Machine-learning estimates, not calculations

## monoclinic hafnia (#14), N_O-Na_Hf complex
ML-predicted HSE06 results
remark: shallow levels aren't counted
E(0/+) - E_VBM: 1.94 eV

## 4H-silicon carbide, Ga_C-Pt_Si complex
surrogate HSE06 results
binding energy (isolated defects minus complex) for neutral defects: 1.48 eV